Machine-learning estimates, not calculations

Formula; Method; Remark; Work of separation [J m-2]
YPt3(111) (Pm-3m)/MgAl2C2(0001) (P-3m1) interface; ML-estimated r2SCAN+rVV10; this method failed a lab check: work of separation; 2.4
MoSi2(110) (I4/mmm)/Tb2O2Te(101) (I4/mmm) interface; ML-estimated r2SCAN+rVV10; this method failed a lab check: work of separation; 1.27